Estimates, from a fitted model

compound | ML-estimated thermal conductivity κ [W/m·K]
Zr0.96Ti0.04S2O8 = 3.8
NdGe2Ir2 = 17
CuF = 2.3
ordered Ca2Sn0.75Ge0.25 = 1.0
Nd3NSeO9 = 1.5
Zr3Pd3As4 = 3.1
W0.75Rb0.25Bi2 = 2.7
ScTl9S6 = 0.50
Na2GdYF8 = 3.3
MgAs2F12 = 2.0
LiY0.95Er0.05F4 = 5.1
Tl3Sc4Ga3Se12 = 1.0
MgNiSb = 59
Zn0.84Be0.16S = 5.6
Cd2TeS4 = 0.9
Na2NiN2 = 5.4